Surrogate-model predictions

At the ML-estimated hybrid DFT (HSE06) level, Be_{Hf}-N_{O} in monoclinic HfO₂ shows an Eb for Be_{Hf}⁰ + N_{O}²⁺ ⇌ (Be_{Hf}–N_{O})²⁺ (positive if bound) of 4.38 eV.

At the ML-estimated hybrid DFT (HSE06) level, Ru_{C}-Hᵢ in 4H-CSi shows an Eb for Ru_{C}⁰ + Hᵢ⁻ ⇌ (Ru_{C}–Hᵢ)⁻ (positive if bound) of 1.17 eV.

At the ML-estimated hybrid DFT (HSE06) level, Kᵢ-Naᵢ in zincblende GeSi (modeled as an ordered alloy) shows an Eb for EF at the CBM (positive if bound) of 0.09 eV.

According to ML-estimated hybrid DFT (HSE06), Re_{Ga}-Zr_{Ga} in monoclinic Ga₂O₃ has an Eb for Re_{Ga}⁺ + Zr_{Ga}⁺ ⇌ (Re_{Ga}–Zr_{Ga})²⁺ (positive if bound) of -0.28 eV.

At the ML-predicted DFT (r2SCAN) level, Sb migration by the interstitial mechanism in Al2O3 in C2/m (θ-phase, charge +3) shows a migration barrier of 1.32 eV.